# Approximate values from a learned model for real and hypothetical materials (not simulated directly)

ML-r2SCAN with HSE06's shift run on amorphous Al66Mo20K14 oxide (remark: a learned potential made the glass; this method failed a lab check) finished: estimated optical gap E_opt from Tauc extrapolation = 4.21 eV
ML-r2SCAN with HSE06's shift run on a-Ge₀.₄₂Si₀.₃₃Ti₀.₂₅O₂ (remark: a learned potential made the glass; this method failed a lab check) finished: estimated optical gap E_opt from Tauc extrapolation = 4.90 eV
ML-r2SCAN with HSE06's shift run on a-Hf₀.₆₉Al₀.₂₆Zn₀.₀₅OxNy (N/(N+O) = 0.24) (remark: a learned potential made the glass; this method failed a lab check) finished: estimated optical gap E_opt from Tauc extrapolation = 3.96 eV
ML-r2SCAN with HSE06's shift run on a-Si₀.₇₃Li₀.₂₇O₁.₅₉₅ (remark: a learned potential made the glass; this method failed a lab check) finished: estimated optical gap E_opt from Tauc extrapolation = 6.99 eV